Machine-learning estimates, not calculations

estimated r²SCAN+rVV10 predicts that Pnma LaYO3(100) on F-43m CdSe(110) has a work of separation of 1.1 J/m². estimated r²SCAN+rVV10 predicts that a film of CuAl(11-2) on CaCl2(100) (remark: this method failed a lab check: work of separation) has a work of separation of 0.49 J/m². estimated r²SCAN+rVV10 gives Fd-3m C(111) on C2/m Sc2Si2O7(110) a work of separation of 2.28 J/m². estimated r²SCAN+rVV10 gives a film of TiGe2(001) on LaSeF(0001) (remark: this method failed a lab check: work of separation) a work of separation of 1.15 J/m². estimated r²SCAN+rVV10 gives Pm-3m ScRh3(111) on P4/nmm NdSF(001) (remark: this method failed a lab check: work of separation) a work of separation of 1.97 J/m². estimated r²SCAN+rVV10 predicts that a film of WB(001) on ZrGe2(021) has a work of separation of 2.47 J/m². estimated r²SCAN+rVV10 gives a film of Cr5B3(112) on Sr3As4(010) (remark: this method failed a lab check: work of separation) a work of separation of 2.44 J/m². estimated r²SCAN+rVV10 predicts that Pm-3m NdHg(111) on Pm-3m HfIr3(111) has a work of separation of 3.36 J/m².